Estimated by a model fitted to DFT

Within ML-predicted HSE06, the La_Zr substitutional defect directly beside a single Ti atom replacing Zr in HfZrO4 [Pc] (an ordered alloy) (remark: shallow levels aren't counted) is found to have a transition level above valence band (+2/+1) of 0.42 eV.